Wherever a method is named below, the value is a machine-learned estimate of what it would give, not a calculation or measurement. Some random noise has been added.

The binding energy of the complex (positive means attraction) for neutral defects for a Pt–Cu defect pair (Pt$_{\mathrm{Al}}$–Cu$_{\mathrm{i}}$) in corundum (Al$_2$O$_3$), according to surrogate HSE06, is 0.5 eV.
The E_bind (positive means attraction) for neutral defects that surrogate HSE06 assigns to a cobalt substitutional on indium neighboring a silver substitutional on indium in bixbyite In₂O₃ (Ia-3, cubic) is about 0.0 eV.
The surrogate HSE06 value of the defect-pair binding energy (all species neutral, positive for attraction) for yttrium on the Mo sublattice immediately neighbouring an empty Mo lattice site in monolayer MoS₂ is about 0.8 eV.
For a defect pair of palladium replacing aluminum and a sulfur interstitial defect in theta-Al2O3, the surrogate HSE06 pairing energy for neutral pair from neutral constituents (positive if bound) is about 2.1 eV.
Note on the niobium adatom adjacent to the V_Se defect in monolayer MoSe₂: neutral binding energy (referenced to the two isolated neutral defects, positive if pairing is favoured) with surrogate HSE06 is about 2.9 eV.
Property: E_bind for neutral defects (energy cost of separating the pair); system: the Si(O)-Sᵢ associate in monoclinic zirconium oxide (P2₁/c, no. 14); surrogate HSE06 value: 3.4 eV.
Using surrogate HSE06, we find that the pairing energy (neutral defects, isolated defects minus complex) for the arsenic-tungsten pair (As(Cd)–Wᵢ) in zinc-blende cadmium(II) telluride (F4̄3m) is 2.5 eV.
